Furthermore, HTaO3 exhibits an ML-estimated second-order elastic constant C12 of 51 GPa.